Estimates from a network trained on simulations for materials that may not exist (not simulated directly).

We ran ML-HSE on an oxygen-site vacancy in NaO$_{4}$Re (space group I4$_{1}$/a) (remark: further charges may be stable) and found that its trap level E$_{t}$ − E$_{v}$ (+/0) is 3.09 eV. We ran ML-HSE on bismuth on the oxygen site in Bi$_{2}$Mg$_{6}$O$_{9}$ (space group P$\bar{3}$) (remark: further charges may be stable) and found that its trap level E$_{t}$ − E$_{v}$ (+/0) is 2.19 eV. When chlorine on the sulfur site in ErRhS$_{3}$ (space group Pnma) is calculated with ML-r²SCAN+rVV10 with HSE06 band edges (remark: further charges may be stable; 4f levels left out), the trap level E$_{t}$ − E$_{v}$ (+/0) is 1.37 eV. We ran ML-r²SCAN+rVV10 with HSE06 band edges on antisite Mn on the Ca sublattice in ZnMnCaP₂ (space group No. 10) (remark: further charges may be stable) and found that its trap level E$_{t}$ − E$_{v}$ (+/0) is 0.07 eV. When niobium on the titanium site in BaO$_{5}$Ti$_{2}$ (space group Pnma) is calculated with ML-HSE (remark: further charges may be stable), the trap level E$_{t}$ − E$_{v}$ (+/0) is 3.95 eV. We ran ML-r²SCAN with HSE06 band edges on technetium on the antimony site in KSbZn (space group P6$_{3}$/mmc) (remark: further charges may be stable) and found that its trap level E$_{t}$ − E$_{v}$ (+/0) is 0.01 eV. We ran ML-DD-RSH-CAM on As vacancy in CsK7Te8As8 (space group R-3m) (remark: further charges may be stable) and found that its trap level E$_{t}$ − E$_{v}$ (+/0) is 0.91 eV. When a nitrogen-site vacancy in CaN$_{2}$Ti (space group R$\bar{3}$m) is calculated with ML-HSE (remark: further charges may be stable), the trap level E$_{t}$ − E$_{v}$ (+/0) is 1.05 eV. We ran ML-HSE on sulfur on the selenium site in Ac$_{2}$S$_{2}$Se (space group P$\bar{3}$m1) (remark: further charges may be stable) and found that its trap level E$_{t}$ − E$_{v}$ (+/0) is 0.05 eV. We ran ML-DD-RSH-CAM on hafnium on the strontium site in HfO$_{8}$P$_{2}$Sr (space group P$\bar{1}$) (remark: further charges may be stable) and found that its trap level E$_{t}$ − E$_{v}$ (+/0) is 7.16 eV. We ran ML-r²SCAN+rVV10 with HSE06 band edges on Cu on Se's site in CuAsSe2 (space group Pca21) (remark: further charges may be stable) and found that its trap level E$_{t}$ − E$_{v}$ (+/0) is 0.42 eV. We ran ML-r²SCAN+rVV10 with HSE06 band edges on iron on the magnesium site in AgGaMgSe$_{3}$ (space group Cm) (remark: further charges may be stable) and found that its trap level E$_{t}$ − E$_{v}$ (+/0) is 0.32 eV. We ran ML-DD-RSH-CAM on O vacancy in Mg2(YO3)F (space group Pnma) (remark: further charges may be stable) and found that its trap level E$_{t}$ − E$_{v}$ (+/0) is 5.33 eV. When a chlorine-site vacancy in BClO$_{3}$Sr$_{2}$ (space group P321) is calculated with ML-r²SCAN with HSE06 band edges (remark: further charges may be stable), the trap level E$_{t}$ − E$_{v}$ (+/0) is 4.32 eV. We ran ML-HSE on interstitial H in CuAl3O6 (space group Pc) (remark: further charges may be stable) and found that its trap level E$_{t}$ − E$_{v}$ (+/0) is 1.49 eV. We ran ML-r²SCAN with HSE06 band edges on boron on the aluminum site in AlAs (space group F$\bar{4}$3m) (remark: further charges may be stable) and found that its trap level E$_{t}$ − E$_{v}$ (+/0) is 0.01 eV.